These calculated values have been blurred a little, so none is exact

formula; symmetry; system; method; result
bixbyite In2O3; Ia-3; Mg on In's site next to Si on In's site; approximate HSE; Eb (energy cost of separating the pair) for EF = Ev + Eg/2 0.35 eV
BAs; F-43m; Sb migration by the interstitial mechanism, zinc-blende, charge +1; approximate r²SCAN; ΔEm for 3D migration 3.14 eV
α-quartz SiO2; #154; complex formed by H at an interstitial site and a Hf dopant on a Si site; approximate HSE; Eb (energy cost of separating the pair) for p-type limit, EF = Ev 0.82 eV
AlN (aluminum nitride); -; complex formed by a Zr dopant on an Al site and a C dopant on a N site; approximate HSE; (3+/+) thermodynamic transition level above the valence band edge 0.51 eV